Estimates, from a fitted model

Columns: ML-estimated energy gap [electron volts]; ML-estimated highest Γ-point phonon frequency [cm⁻¹]; ML-estimated atomic volume [Å³]
Rb0.75K2.25N (rubidium potassium nitride): 1.05 307 35.3
rubidium thioarsenate: 2.98 437 31.2
RbCuBr3 (rubidium copper bromide) [#62]: 1.79 224 29.5
ErLi0.8Ag0.2S2 [I41md]: 2.76 367 20.5
KMo1.98Ge0.02P3O12: 1.82 1167 13.63
Li0.1Ni0.9O (lithium nickel oxide): 3.82 517 9.08
Ba3.92Sr0.08TaAlO8: 4.24 779 15.88
Y3In0.02Ga0.98CuSe7: 1.77 274 23.4
Cl2Fe3LiO4: 2.00 755 14.48
Ba3P2O9: 6.81 1058 14.93
Li2C1.9N0.1: 3.52 1845 11.48
Fe0.76Ga1.24O3 [R-3c]: 2.53 722 10.18
Pb0.18Sn0.82Se (lead tin selenide) [#225]: 0.11 62.7 27.6
AgZn2GaS4 (silver zinc gallium sulfide): 2.81 364 20.5
ZnIn2Se3.55Te0.45: 1.76 224 27.6
Al3NdS6: 2.81 490 20.9